Surrogate-model predictions

ML-predicted HSE06 predicts that Mn on Hf's site next to Sn on Hf's site in monoclinic HfO2 has a charge-conserving binding energy for Mn_Hf(-2) + Sn_Hf(0) → Mn_Hf–Sn_Hf(-2) of 0.09 eV.
surrogate HSE06 gives an extra, interstitial Ga atom beside Y in place of one Ga atom in β-Ga2O3 (C2/m) a complex binding energy with E_F at the conduction band's bottom of 0.23 eV.
ML-HSE06 predicts that Se on Si's site next to Sn on C's site in 4H-SiC has a binding energy of the complex formed via Se_Si(0) + Sn_C(0) → Se_Si–Sn_C(0) of 0.79 eV.
estimated HSE06 predicts that the Be_Zr-Hf_Zr complex in m-ZrO2 has an energy gain upon Be_Zr(0) + Hf_Zr(0) → Be_Zr–Hf_Zr(0) of 0.09 eV.